Formula & Symmetry & Case & Functional & Result \\
\hline
SrCo$_2$In$_5$ & #71 & - & ML-DFT (r2SCAN) & solar absorptance at zero transmittance 43 % \\
Sr$_2$CoGaO$_5$ & #46 & at 300 K & ML-r²SCAN+U & median τ of heat-carrying phonons 4 ps \\
LiSi & P-6m2 & - & ML-DFT (r2SCAN) & ε$_2$ at 0.75 eV excluding the intraband (Drude) term 2.0 \\
La$_2$ScBaO & #123 & neutral Ba monovacancy, Ba-rich & ML-DFT (r2SCAN) & change in total magnetization 0.0 μ_B \\
Mg$_2$Sb$_6$B & #225 & - & ML-DFT (r2SCAN) & solar absorptance at zero transmittance 32 % \\
Ca2CuZn2P3 & P63/mmc & - & ML-r²SCAN shifted to the HSE06 gap & real part of the refractive index at 589 nm with the electric field perpendicular to c 3.5 \\
cesium arsenide (Cs$_3$As) & #194 & - & ML-r²SCAN+rVV10 shifted to the HSE06 gap & direct optical absorption onset E$_{onset}$ at 10 μm⁻¹ 1.5 eV \\
Cs3La3Sc2USe2S9 & R-3m & - & ML-r²SCAN+rVV10 shifted to the HSE06 gap & Δn at 589 nm 0.17 \\